The ML-estimated refractive index of NaAlPHS5 (P-1) takes the value 2.11.
The ML-estimated refractive index of Zn0.8381Hg0.1479Te0.755Sb0.259 takes the value 3.29.
The ML-estimated refractive index of NiH4NF3 takes the value 1.48.